Crystal, Theory, Remark, Valence-band offset (first layer minus the second layer) [eV]
In0.25Ga0.75As0.3125P0.6875/ZnS0.0625Se0.9375 on GaAs(001), ML-HSE06+SOC, this method failed a lab check, 0.6
In0.3125Ga0.6875As0.5Sb0.5–Al0.6875Ga0.3125As0.75Sb0.25 heterointerface on AlSb(001), ML-HSE06+SOC, this method failed a lab check, 0.3
AlxGa1−xAs (x = 0.0625)–Al0.5Ga0.5As0.375Sb0.625 heterointerface on InP(001), ML-HSE06+SOC, this method failed a lab check, -0.2
In0.5Ga0.5As0.9375Sb0.0625–In0.75Al0.25As0.0625P0.9375 heterointerface on In0.375Ga0.625As(001), ML-HSE06+SOC, this method failed a lab check, 0.7